| compound | symmetry | system | functional | CV [MJ/(m³ K)] |
|---|---|---|---|---|
| TmWO4Cl | P-1 | at 300 K | ML-r2SCAN | 2.0 |
| POF3 | Aem2 | at 300 K | ML-r2SCAN+rVV10 | 2.0 |
| MgGa2S4 | C2/m | at 300 K | ML-r2SCAN+rVV10 | 1.8 |
| Ga32As8P23N | Fddd, No. 70 | 300 K | ML-r2SCAN | 1.8 |